# ML estimates for possibly hypothetical materials

We ran ML-r²SCAN+rVV10 on the Zn2MgS3 (100) surface in No. 44 (from the bulk band edges) and found that its EA is 3.45 eV. We ran ML-HSE06 on the ordered CaTe0.5S2.5 (210) surface in No. 8 (from the bulk band edges) and found that its EA is 3.91 eV. We ran ML-HSE06 on the (110) surface of InPO4 in C2/c (from the bulk band edges) and found that its EA is 4.24 eV. We ran ML-HSE06 on the Sn5Al12CdO24 (100) surface in No. 1 (from the bulk band edges) and found that its EA is 2.71 eV. We ran ML-r²SCAN on the SnRhS (010) surface in No. 14 (from the bulk band edges) and found that its EA is 4.77 eV. We ran ML-HSE06 on the Ag2BGaTe4 (001) surface in No. 82 (from the bulk band edges) and found that its EA is 3.77 eV. We ran ML-HSE06 on the ZrLi2Se2S (105) surface in No. 71 (from the bulk band edges) and found that its EA is 4.37 eV. We ran ML-r²SCAN+U on the (010) surface of Y5Ni2O12 in P1 (from the bulk band edges) and found that its EA is 4.39 eV. We ran ML-r²SCAN+rVV10 on the SnCdSbP (013) surface in No. 24 (from the bulk band edges) and found that its EA is 4.64 eV. We ran ML-r²SCAN+rVV10 on the IGeS3 (0001) surface in No. 148 (from the bulk band edges) and found that its EA is 4.59 eV. We ran ML-HSE06 on the (11-2) surface of Mn6V5CuO20 in Pc (from the bulk band edges) and found that its EA is 4.86 eV. We ran ML-HSE06 on the (001) surface of MgIn2SnAs4 in I-42m (from the bulk band edges) and found that its EA is 4.20 eV. We ran ML-r²SCAN on the AgLa3SiS7 (01-12) surface in No. 148 (from the bulk band edges) and found that its EA is 3.02 eV. We ran ML-r²SCAN+rVV10 on the KC6S3NH2F2 (001) surface in No. 2 (from the bulk band edges) and found that its EA is 3.19 eV. When the (111) surface of Mn3Fe6Ni3Pt2O22 in Pn-3 (from the bulk band edges) is calculated with ML-r²SCAN+U, the EA is 5.05 eV. When the (111) surface of TeO2 in C2/m (from the bulk band edges) is calculated with ML-HSE06, the EA is 2.77 eV. We ran ML-HSE06 on the (01-11) surface of Sr5Nb4O15 in P-3m1 (from the bulk band edges) and found that its EA is 2.27 eV. When the (14-50) surface plane of rubidium hexafluoroarsenate(V) in No. 148 (from the bulk band edges) is calculated with ML-HSE06, the EA is 2.98 eV. We ran ML-HSE06 on the ordered As2Se0.75S2.25 (10-1) surface in No. 2 (from the bulk band edges) and found that its EA is 4.20 eV. We ran ML-HSE06 on the magnesium monoxide (10-1) surface in No. 14 (from the bulk band edges) and found that its EA is -0.05 eV. When the (01-18) surface of BeAlPSe in R3m (from the bulk band edges) is calculated with ML-HSE06, the EA is 3.47 eV. We ran ML-r²SCAN+rVV10 on the (01-1) surface of C18Li16CdN14O2 in P-1 (from the bulk band edges) and found that its EA is 1.65 eV. When the KSrN3H6 (100) surface in No. 14 (from the bulk band edges) is calculated with ML-HSE06, the EA is 0.65 eV. When the Tm2BaO4 (001) surface in No. 62 (from the bulk band edges) is calculated with ML-r²SCAN+rVV10 (remark: 4f levels left out), the EA is 1.30 eV. We ran ML-r²SCAN on the sodium metaantimonate (0001) surface in No. 148 (from the bulk band edges) and found that its EA is 1.93 eV. When the (30-2) surface of Tl2MgSnS4 in P21/c (from the bulk band edges) is calculated with ML-r²SCAN+rVV10, the EA is 3.59 eV. We ran ML-HSE06 on the ordered Hf0.25Zr0.75O2 (112) surface in No. 121 (from the bulk band edges) and found that its EA is 2.56 eV. We ran ML-HSE06 on the dysprosium sesquioxide (001) surface in No. 12 (from the bulk band edges) (remark: 4f levels left out) and found that its EA is 1.54 eV. We ran ML-r²SCAN+rVV10 on the Sr2P7Br (100) surface in No. 11 (from the bulk band edges) and found that its EA is 2.87 eV. When the ordered Mg0.5Zn0.5Te0.25Se0.75 (001) surface in No. 5 (from the bulk band edges) is calculated with ML-r²SCAN+rVV10, the EA is 3.88 eV. We ran ML-r²SCAN+U on the CaMg4O5 (31-2) surface in No. 12 (from the bulk band edges) and found that its EA is -0.17 eV. When the HfBaN2 (001) surface in No. 129 (from the bulk band edges) is calculated with ML-r²SCAN, the EA is 0.39 eV.